Compound	Theory	Remark	Mean coordination of the cations
amorphous Co84Hf13Ti3 oxide	ML-r²SCAN+rVV10	a learned potential made the glass	5.02
amorphous Al85Zr15 oxynitride with 33% N	ML-r²SCAN+rVV10	a learned potential made the glass	4.55
aluminum titanium magnesium oxide glass (Al0.69Ti0.22Mg0.09O1.565)	ML-r²SCAN+rVV10	a learned potential made the glass	4.85
amorphous Sn62Ga20Si13Al5 oxide	ML-r²SCAN+rVV10	a learned potential made the glass	5.34
amorphous S72Sn28 oxide	ML-r²SCAN+rVV10	a learned potential made the glass	4.50
amorphous Sr72Hf28 oxide	ML-r²SCAN+rVV10	a learned potential made the glass	5.84
Zr22.6Ti9.4La5.6O42.4N20 glass	ML-r²SCAN+rVV10	a learned potential made the glass	6.01
Al32.7Ga12.7O27.3N27.3 glass	ML-r²SCAN+rVV10	a learned potential made the glass	4.23